{"compound": "intermetallic InCo2(10-12) slab", "space_group": "P6_3/mmc, #194", "method": "ML-DFT (r2SCAN)", "surface energy [J/m²]": 1.24}